Neural-network predictions (not first-principles results):

Calculations on Cs2Rb4Zn2O5 in Iba2 with ML-DFT (r2SCAN) yield a predicted least direct gap slope with log volume of -3.54 eV. Calculations on intermetallic ScZn3Pd in Cmmm with ML-DFT (r2SCAN) yield a hydrostatic bulk modulus of 105 GPa. With ML-r²SCAN+rVV10, we obtain for NaCl-type CeO a size of the spin polarisation at Fermi level of 1.7 %. Calculations on cesium lanthanum fluoride (Cs2LaF5) in C2/m with ML-r²SCAN shifted to the HSE06 gap yield a direct absorption at 589 nm of 0.0 per μm. With ML-DFT (r2SCAN), we obtain for CaZrSc4TiAg in P3m1 a permittivity at 633 nm (ε2) of 17.7. With ML-r²SCAN+rVV10, we obtain for C8H24Cl2N2O in C2/c an electron mass (along c) of 0.92 m_e. With ML-DFT (r2SCAN), we obtain for Sr2YFe6P6 in P-6m2 a volume of 16.8 Å³ per atom. Calculations on Ba6Ca3Sn3O2 in Fmm2 with ML-r²SCAN+rVV10 yield a magnetic moment of 0.001 μB per atom. With ML-DFT (r2SCAN), we obtain for intermetallic Ba3Mg2Au4V2 in P-3m1 a width of hyperbolic range of 0.000 eV. Calculations on intermetallic Hf4Rh3Cu in I4/mmm with ML-DFT (r2SCAN) yield a least unscreened plasma energy over polarisations of 4.06 eV. Calculations on Sr4VAsO9 in P-1 with ML-DFT (r2SCAN) yield a hole density of states mass of 10.7 m_e. Calculations on cobalt silicide (Co5Si3) in P63/mcm with ML-DFT (r2SCAN) yield a colour CIELAB (L*) of 74.9.